Learned estimates of DFT results for known or invented materials:

We ran ML-r²SCAN on WPtP2 (P6_3/mmc) and found that its plasma frequency is 4.3 eV.
When Pt3GaGe5 (P3m1) is calculated with ML-r²SCAN, the plasma frequency is 5.3 eV.
When LaMnRhPd2 (I-4m2) is calculated with ML-r²SCAN, the plasma frequency is 2.8 eV.
We ran ML-r²SCAN on La2AlSi2 (P4/mbm) and found that its plasma frequency is 3.0 eV.
When MnSb3 (Pm-3m) is calculated with ML-r²SCAN, the plasma frequency is 6.0 eV.
We ran ML-r²SCAN on AgZn6Al5 (C2/m) and found that its plasma frequency is 8.7 eV.
When HfZr2Ni4As4 (Pm) is calculated with ML-r²SCAN, the plasma frequency is 1.1 eV.
When Ca3Cu2Ga3 (Cmcm) is calculated with ML-r²SCAN, the plasma energy in r2SCAN is 3.6 eV.
When Ti6Ir2Zn (C2/m) is calculated with ML-r²SCAN, the plasma frequency is 2.8 eV.
When Tb5AlP12Ir6 (P4/mmm) is calculated with ML-r²SCAN, the plasma frequency is 2.8 eV.
We ran ML-r2SCAN+rVV10 on Cu3As2S8 (P-3m1) and found that its plasma frequency is 1.4 eV.
We ran ML-r²SCAN on V5Cu4 (P6_3/mcm) and found that its plasma frequency is 2.3 eV.
We ran ML-r²SCAN on Hf4PtSiC2 (P-6m2) and found that its plasma frequency is 4.0 eV.
When HgGe2Bi2 (C2/m) is calculated with ML-r2SCAN+rVV10, the plasma frequency is 4.7 eV.
We ran ML-r²SCAN on TaMo4 (I4/mmm) and found that its plasma frequency is 6.9 eV.
We ran ML-r²SCAN on Ta2Cu2In (P4/nmm) and found that its plasma frequency is 4.1 eV.
We ran ML-r²SCAN on Ce2IrAlC (P4/mmm) and found that its plasma frequency is 3.3 eV.
When Ta13Mn3 (Amm2) is calculated with ML-r²SCAN, the plasma frequency is 4.6 eV.
We ran ML-r²SCAN on SrBr3Mg3 (Cmmm) and found that its plasma frequency is 2.9 eV.
When Sr2Ag3Zn5 (Ibam) is calculated with ML-r²SCAN, the plasma frequency is 4.4 eV.
We ran ML-r²SCAN on Nb5V5Si6 (Pm) and found that its plasma frequency is 2.2 eV.
We ran ML-r²SCAN on Ga2Hf4Zn3N3 (C2/c) and found that its plasma frequency is 3.4 eV.
We ran ML-r²SCAN on Ti3PdBr (Cmcm) and found that its plasma frequency is 2.3 eV.
When CaCu2AlIn (P4/nmm) is calculated with ML-r²SCAN, the plasma frequency is 5.9 eV.
When LaCoSn2 (Cmcm) is calculated with ML-r²SCAN, the plasma frequency is 2.4 eV.
We ran ML-r²SCAN on ordered Ba0.5Sr0.5Sc13 (P2/m) and found that its plasma frequency is 1.4 eV.
When Sc4IrGa3 (Pmm2) is calculated with ML-r²SCAN, the plasma frequency is 3.2 eV.
When Sr2AgGa3Al4 (P-4m2) is calculated with ML-r²SCAN, the plasma frequency is 4.1 eV.
We ran ML-r²SCAN on La3Ag2Au (P4/mmm) and found that its plasma frequency is 4.7 eV.
We ran ML-r²SCAN on Zr6MgMo2 (P-62m) and found that its plasma frequency is 2.8 eV.
When Sc7Mn2Hg2B2C6 (Cmmm) is calculated with ML-r²SCAN, the plasma energy in r2SCAN is 2.2 eV.
We ran ML-r²SCAN on Y2Pd4CuP3 (P-4m2) and found that its plasma frequency is 3.8 eV.